Machine-learning estimates, not calculations

ML-predicted r²SCAN+rVV10 run on P4/mbm Nb3B2(100) on F-43m BAs(110) (remark: this method failed a lab check: work of separation) finished: work of separation = 2.92 J/m²
ML-predicted r²SCAN+rVV10 run on Pnma IrGe(001) on P-31m Ta2N(10-10) finished: work of separation = 3.77 J/m²